Estimated by a model fitted to DFT

formula & functional & separation work [J/m²] \\
\hline
Pm-3m Ni3Ge(111) on P-6m2 WC(10-10) & ML-estimated r2SCAN+rVV10 & 3.8 \\